Rough figures, taken from calculations and perturbed at random.

Q: What is the approximate PBE0 charge-state transition level (2−/0) referenced to the VBM for the N_O-Si_Sc complex in C-type scandium oxide? A: 5.71 eV.
Going by approximate HSE06, the charge-state transition level (1+/2+) referenced to the VBM for the La_Al-v_O complex in alpha-alumina (R3̄c) should be 4.14 eV.
The approximate r2SCAN functional places the charge-state transition level (1−/0) referenced to the VBM for the N_O-v_O complex in hexagonal lanthanum oxide (remark: a level of N_O–v_O may be missing) at 3.78 eV.
In the case of Mg on Ga's site next to O on P's site in zinc-blende GaP (F-43m), the charge-state transition level (1−/0) referenced to the VBM from approximate r2SCAN is 1.62 eV.
Approximate r2SCAN charge-state transition level (2−/1−) referenced to the VBM for the C_O-C_O complex in baddeleyite-type hafnium oxide (remark: a level of C_O–C_O may be missing): about 3.40 eV.
Checked the approximate PBE0 charge-state transition level (4−/2−) referenced to the VBM for the Ca_Hf-Sr_Hf complex in m-hafnium oxide (remark: the host may rearrange around Ca_Hf–Sr_Hf(-2)) and got about 2.5 eV.
Within approximate r2SCAN, the charge-state transition level (2−/1−) referenced to the VBM for C on Si's site next to a vacancy of Si in β-Si3N4 (P63/m) (remark: the host may rearrange around C_Si–v_Si(-1); the host may rearrange around C_Si–v_Si(-2); C_Si–v_Si can rearrange into a lower defect) comes to 1.98 eV.
Density functional theory with approximate HSE06 puts the charge-state transition level (0/1+) referenced to the VBM for Sc on Zr's site next to interstitial H in monoclinic ZrO2 (P21/c) at about 0.62 eV.
For the F_O-v_Si complex in hafnon (hafnium silicate) (remark: the host may rearrange around F_O–v_Si(0); F_O–v_Si can rearrange into a lower defect), the approximate r2SCAN charge-state transition level (3−/0) referenced to the VBM is about 2.22 eV.
The charge-state transition level (3−/2−) referenced to the VBM obtained with approximate PBE0 for the Ti_Hf-Y_Zr complex in HfZrO₄ (HZO) (Pc, an ordered alloy) is about 5.49 eV.
Modelling N on O's site next to Y on La's site in hexagonal La2O3 (P-3m1) (remark: the host may rearrange around N_O–Y_La(+5); N_O–Y_La(+5) may not be converged; the host may rearrange around N_O–Y_La(+4)) with approximate r2SCAN, one finds that the charge-state transition level (4+/5+) referenced to the VBM is about 0.27 eV.
